ML estimates for possibly hypothetical materials (not first-principles results)

La₃Fe₄Ge₆Pd₁₁Au (#129) was studied in ML-DFT-r2SCAN, where its modulus of rigidity (G) equals 36.1 GPa. ZnTlYAsF₁₁ (#15) was studied in ML-DFT-r2SCAN, where its E_f equals -2.92 eV per atom. V₁₆Mg₃PbO₃₆ (#79) was studied in ML-r²SCAN+U, where its K_0 equals 74 GPa. Li2TaNbO6 (Cmc21) was studied in ML-DFT-r2SCAN, where its predicted energy gap equals 3.87 eV. The (1 0 0) surface plane of iron monosulfide (#225) was studied in ML-r²SCAN+U+rVV10, where its ionisation energy equals 4.84 eV. Within ML-DFT-r2SCAN, Nb₄Li₂O₁₁ (#167) is found to have a hole effective mass m_h* of 3.12 m_0. Fe₃Al₂Mn₃Mg₂Hf₂ (#156) was studied in ML-DFT-r2SCAN, where its E_f equals -0.09 eV per atom. Within ML-r²SCAN+U, NaMoO₅Pa (#14) (remark: without LO-TO splitting) is found to have a maximum zone-center phonon frequency (no LO-TO splitting) of 802 cm^-1. Within ML-DFT-r2SCAN, the (0 1 0) surface plane of Hf₄PdCe (#63) is found to have a vacuum work function of 3.36 eV. Within ML-r²SCAN+rVV10, the (0 1 0) surface plane of GaCuTeSe (#9) is found to have a surface energy γ of 0.52 J/m2. Within ML-DFT-r2SCAN, In3As (Fm-3m) is found to have a plasma energy ħω_p of 7.27 eV. Co₂Na₂Ge₂S₇ (#164) was studied in ML-DFT-r2SCAN, where its optical dielectric constant equals 6.33. Within an ML model of a learned potential, amorphous Se₀.₆₁S₀.₃₉ is found to have a mass per unit volume of 3.30 g/cm^3. the a-SmPO₄–InGaAs₂ interface was studied in ML-r²SCAN with hybrid band edges (remark: a learned potential made the glass; this method failed a lab check; 4f levels left out), where its CBO (barrier for electrons) equals 4.08 eV. The (1 1 0) surface plane of Bi₂Nb₄Ti₆Te₉ (#87) was studied in ML-r²SCAN+D4, where its vacuum work function equals 4.07 eV. Within ML-r²SCAN+rVV10, amorphous Zr51Hf36La13 oxide (remark: a learned potential made the glass) is found to have a density (d) of 7.00 g/cm^3. ZnLuCsO₃ (#63) was studied in ML-DFT-r2SCAN, where its hole effective mass m_h* equals 2.18 m_0. Within ML-DFT-r2SCAN, GaHf₃ (#225) is found to have a predicted energy gap of 0.00 eV. Within ML-r²SCAN with HSE06 band edges, Te vacancy in In4Sb2Te3 (Imm2) (remark: further charges may be stable) is found to have a (0/-1) defect level above the top of the valence band of 0.67 eV. A substitutional Al impurity at the Mg site (Al_Mg) in ZnHgMg₂Se₄ (#121) (defect formation energy minimized over growth conditions) was studied in ML-r²SCAN+rVV10 with HSE06 band edges (remark: further charges may be stable), where its formation energy with the Fermi level at midgap equals -0.22 eV. the Al₀.₈₁₂₅Ga₀.₁₈₇₅As/InP heterojunction, pseudomorphic on InP(110) was studied in ML-HSE06 with spin–orbit coupling (remark: this method failed a lab check), where its band offset VBM(Al₀.₈₁₂₅Ga₀.₁₈₇₅As) − VBM(InP) equals 0.16 eV. Within ML-DFT-r2SCAN, the (0 1 1) surface plane of Bi₄Pd₃Al (#11) is found to have a vacuum work function of 4.22 eV. The (111) surface of ZrZnAl2 (P4/mmm) was studied in ML-DFT-r2SCAN, where its vacuum work function equals 4.42 eV. amorphous Mg50La47Si3 oxide was studied in ML-DFT-HSE06 (remark: a learned potential made the glass), where its predicted band gap including tail states equals 4.71 eV. Within ML-DFT-r2SCAN, Se as a dilute alloying solute in iridium (#225) is found to have a dissolution energy from the elemental solute of 2.83 eV. Within ML-DFT-r2SCAN, La2LuSn5Se10 (P-3m1) is found to have an E_f of -1.11 eV per atom. VCs₂Br₅F (#107) was studied in ML-DFT-HSE06, where its predicted energy gap equals 2.15 eV. Within ML-r²SCAN+rVV10, AgRbS (#63) is found to have a conduction-band effective mass of 0.48 m_0. amorphous Ti₀.₇₁P₀.₂₉O₂.₁₅ was studied in ML-r²SCAN with HSE06's shift (remark: a learned potential made the glass; this method failed a lab check), where its predicted Tauc gap energy E_T equals 4.14 eV. CuAuSi₂ (#47) was studied in ML-DFT-r2SCAN, where its E_f equals 0.08 eV per atom. a cubic YRh₂(100)/rhombohedral RbYS₂(0001) stack, fit 2 was studied in ML-r²SCAN+rVV10 with HSE06 band edges (remark: this method failed a lab check), where its barrier height Φ_Bn equals 2.33 eV. the Zn₀.₀₆₂₅Cd₀.₉₃₇₅Te/CdS₀.₂₅Te₀.₇₅ heterojunction, pseudomorphic on CdTe(001) was studied in ML-HSE06 with spin–orbit coupling (remark: this method failed a lab check), where its band offset CBM(CdS₀.₂₅Te₀.₇₅) − CBM(Zn₀.₀₆₂₅Cd₀.₉₃₇₅Te) equals -0.28 eV.